Machine-learning estimates, not calculations

ML-estimated HSE06 hybrid DFT gives a pair made of substitutional Na on the Ga site and substitutional Na on the Ga site in β-gallium sesquioxide in C2/m a complex binding energy for Fermi level at the host's own trapped hole's level (positive means attraction) of 1.52 eV.